β-In0.5Ga1.5O3/β-Al0.5Ga1.5O3 on β-Al0.75In0.25GaO3(001); an ML model of a dielectric-dependent hybrid + spin-orbit coupling (remark: this method failed a lab check); electron barrier from the first layer into the second: 0.71 eV
junction between β-AlGaO3 and β-Ga2O3, strained to β-Al1.25Ga0.75O3 (010); an ML model of a dielectric-dependent hybrid + spin-orbit coupling (remark: this method failed a lab check); electron barrier from the first layer into the second: -1.18 eV
junction between KNbO3 and Ba0.5Pb0.5SnO3, strained to BaSn0.5Ge0.5O3 (001); an ML model of a dielectric-dependent hybrid + spin-orbit coupling (remark: this method failed a lab check); electron barrier from the first layer into the second: 0.25 eV
junction between YAl0.25In0.75O3 and Ba0.5Sr0.5TiO3, strained to PrScO3 (001); an ML model of a dielectric-dependent hybrid + spin-orbit coupling (remark: this method failed a lab check); electron barrier from the first layer into the second: -1.69 eV
junction between LaAlO3 and Ba0.5Pb0.5TiO3, strained to LaGaO3 (001); an ML model of a dielectric-dependent hybrid + spin-orbit coupling (remark: this method failed a lab check); electron barrier from the first layer into the second: -2.02 eV
SrSnO3/PbHf0.75Sn0.25O3 on LaInO3(001); an ML model of a dielectric-dependent hybrid + spin-orbit coupling (remark: this method failed a lab check); electron barrier from the first layer into the second: 0.69 eV
junction between Ca0.5Pb0.5Zr0.25Ti0.75O3 and KTa0.75Nb0.25O3, strained to KTaO3 (001); an ML model of a dielectric-dependent hybrid + spin-orbit coupling (remark: this method failed a lab check); electron barrier from the first layer into the second: -0.22 eV
La0.5Bi0.5ScO3/SrSnO3 on SrTiO3(001); an ML model of a dielectric-dependent hybrid + spin-orbit coupling (remark: this method failed a lab check); electron barrier from the first layer into the second: -0.72 eV
junction between β-(Al0.25Ga0.75)2O3 and β-Al1.25In0.25Ga0.5O3, strained to β-Al0.5In0.25Ga1.25O3 (010); an ML model of a dielectric-dependent hybrid + spin-orbit coupling (remark: this method failed a lab check); electron barrier from the first layer into the second: 0.27 eV
β-Al1.5In0.25Ga0.25O3/β-Al0.5In0.25Ga1.25O3 on β-Ga2O3(010); an ML model of a dielectric-dependent hybrid + spin-orbit coupling (remark: this method failed a lab check); electron barrier from the first layer into the second: -0.73 eV
junction between Ca0.5Pb0.5ZrO3 and KTaO3, strained to K0.5Ag0.5NbO3 (001); an ML model of a dielectric-dependent hybrid + spin-orbit coupling (remark: this method failed a lab check); electron barrier from the first layer into the second: -1.73 eV
Sr0.5Ca0.5TiO3/NaSbO3 on LaAlO3(001); an ML model of a dielectric-dependent hybrid + spin-orbit coupling (remark: this method failed a lab check); electron barrier from the first layer into the second: -0.91 eV
junction between CaSnO3 and La0.5Bi0.5ScO3, strained to KTaO3 (001); an ML model of a dielectric-dependent hybrid + spin-orbit coupling (remark: this method failed a lab check); electron barrier from the first layer into the second: 0.66 eV
junction between β-In2O3 and β-(Al0.125Ga0.875)2O3, strained to β-Al0.75Ga1.25O3 (−201); an ML model of a dielectric-dependent hybrid + spin-orbit coupling (remark: this method failed a lab check); electron barrier from the first layer into the second: 1.19 eV
junction between PbSn0.25Ti0.75O3 and KTa0.75Nb0.25O3, strained to BaTiO3 (001); an ML model of a dielectric-dependent hybrid + spin-orbit coupling (remark: this method failed a lab check); electron barrier from the first layer into the second: -0.01 eV
junction between AgNbO3 and Ba0.5Sr0.5Zr0.5Ge0.5O3, strained to SrSn0.5Ti0.5O3 (001); an ML model of a dielectric-dependent hybrid + spin-orbit coupling (remark: this method failed a lab check); electron barrier from the first layer into the second: 3.09 eV
β-In0.5Ga1.5O3/β-Al1.5Ga0.5O3 on β-Ga2O3(−201); an ML model of a dielectric-dependent hybrid + spin-orbit coupling (remark: this method failed a lab check); electron barrier from the first layer into the second: 1.39 eV
junction between β-Al1.25In0.5Ga0.25O3 and β-(Al0.375Ga0.625)2O3, strained to β-Al0.75Ga1.25O3 (−201); an ML model of a dielectric-dependent hybrid + spin-orbit coupling (remark: this method failed a lab check); electron barrier from the first layer into the second: 0.06 eV
junction between SrZrO3 and PbSnO3, strained to SrHf0.5Sn0.5O3 (001); an ML model of a dielectric-dependent hybrid + spin-orbit coupling (remark: this method failed a lab check); electron barrier from the first layer into the second: -1.86 eV
junction between BiScO3 and LaSc0.75In0.25O3, strained to Ba0.5Pb0.5HfO3 (001); an ML model of a dielectric-dependent hybrid + spin-orbit coupling (remark: this method failed a lab check); electron barrier from the first layer into the second: 2.16 eV
junction between PbHf0.75Ge0.25O3 and Ba0.5Sr0.5HfO3, strained to LaScO3 (001); an ML model of a dielectric-dependent hybrid + spin-orbit coupling (remark: this method failed a lab check); electron barrier from the first layer into the second: 1.53 eV
β-In0.25Ga1.75O3/β-Al1.5Ga0.5O3 on β-Ga2O3(001); an ML model of a dielectric-dependent hybrid + spin-orbit coupling (remark: this method failed a lab check); electron barrier from the first layer into the second: 1.42 eV
junction between β-Al1.25In0.25Ga0.5O3 and β-Al0.75In0.25GaO3, strained to β-Al0.75In0.5Ga0.75O3 (001); an ML model of a dielectric-dependent hybrid + spin-orbit coupling (remark: this method failed a lab check); electron barrier from the first layer into the second: -0.21 eV
junction between β-(Al0.75Ga0.25)2O3 and β-In2O3, strained to β-AlGaO3 (−201); an ML model of a dielectric-dependent hybrid + spin-orbit coupling (remark: this method failed a lab check); electron barrier from the first layer into the second: -2.45 eV
junction between NaNbO3 and AgTa0.25Sb0.75O3, strained to CaTiO3 (001); an ML model of a dielectric-dependent hybrid + spin-orbit coupling (remark: this method failed a lab check); electron barrier from the first layer into the second: -0.43 eV
LaLuO3/SrZr0.25Sn0.75O3 on LaScO3(001); an ML model of a dielectric-dependent hybrid + spin-orbit coupling (remark: this method failed a lab check); electron barrier from the first layer into the second: -2.31 eV
junction between KTa0.25Sb0.75O3 and NaTaO3, strained to SrTiO3 (001); an ML model of a dielectric-dependent hybrid + spin-orbit coupling (remark: this method failed a lab check); electron barrier from the first layer into the second: 1.20 eV
junction between SrZrO3 and SrTi0.25Ge0.75O3, strained to SrTiO3 (001); an ML model of a dielectric-dependent hybrid + spin-orbit coupling (remark: this method failed a lab check); electron barrier from the first layer into the second: -1.25 eV
junction between β-(Al0.375Ga0.625)2O3 and β-Al0.25In0.5Ga1.25O3, strained to β-Al1.5In0.5O3 (010); an ML model of a dielectric-dependent hybrid + spin-orbit coupling (remark: this method failed a lab check); electron barrier from the first layer into the second: -1.08 eV
junction between β-Al0.5In0.25Ga1.25O3 and β-AlGaO3, strained to β-Al0.5Ga1.5O3 (−201); an ML model of a dielectric-dependent hybrid + spin-orbit coupling (remark: this method failed a lab check); electron barrier from the first layer into the second: 0.60 eV
junction between β-(Al0.625Ga0.375)2O3 and β-Sc2O3, strained to β-AlIn0.25Ga0.75O3 (001); an ML model of a dielectric-dependent hybrid + spin-orbit coupling (remark: this method failed a lab check); electron barrier from the first layer into the second: 0.12 eV
junction between PbZrO3 and Ba0.5Ca0.5HfO3, strained to Ba0.5Sr0.5ZrO3 (001); an ML model of a dielectric-dependent hybrid + spin-orbit coupling (remark: this method failed a lab check); electron barrier from the first layer into the second: 1.43 eV